Estimates, from a fitted model

# ML-estimated bandgap [eV]; ML-estimated Hill shear modulus [GPa]; ML-estimated total thermal conductivity [W/(m K)]
Ca0.9Sr0.1O = 6.5 75 8.7
Ba3V2Te1.44S7.56 = 1.5 14.7 0.65
ZrNF = 3.1 84 6.5
MgCr2O7 (C2/c) = 2.2 17.8 3.72
Ag3Mo5RhO18 = 2.1 22.8 1.40
Pt0.9603Se0.0097S2 = 0.9 37.2 65
SbCr0.98V0.02S3 = 0.9 29.7 1.26
Cu1.6Ba1.125Tl0.125Sn0.98Se4 = 1.6 19.1 0.70
K1.98Na0.02Hg3Ge2S8 = 2.7 12.6 0.58
Dy4Se3O4 = 1.8 39.6 3.23
Cr1.4Ga0.6S3 = 1.3 43.3 2.36
Be0.07Zn0.93O (P6_3mc) = 3.4 48.0 15.3
Eu2ZnSi2Te6O = 1.4 16.0 0.93
In0.84B0.16N = 1.4 68 12.3
SbAsS3 = 1.9 14.2 1.04
B2P3I = 1.5 36.1 11.3